Surrogate-model predictions for possibly hypothetical materials (not first-principles results)

formula  space group  method  predicted band gap Eg [eV]
Pb₂Cu₈V₃Zr₃O₂₄  No. 160  ML-HSE06  1.52